Surrogate-model predictions

We ran surrogate r2SCAN+rVV10 on Cmcm ScSi(010) on F-43m CuBr(110) (remark: this method failed a lab check: work of separation) and found that its work per unit area to separate the interface into two free surfaces is 1.4 J/m².
When Im-3m Nb(110) on Pmn21 Ag3PS4(100) is calculated with surrogate r2SCAN+rVV10 (remark: this method failed a lab check: work of separation), the work per unit area to separate the interface into two free surfaces is 2.8 J/m².
We ran surrogate r2SCAN+rVV10 on a SrS(100) [Fm-3m]/NiO(100) [Fm-3m] stack and found that its work per unit area to separate the interface into two free surfaces is 0.7 J/m².
When Pm-3m HoTl(110) on I-4 Ni3P(110) is calculated with surrogate r2SCAN+rVV10, the work per unit area to separate the interface into two free surfaces is 2.7 J/m².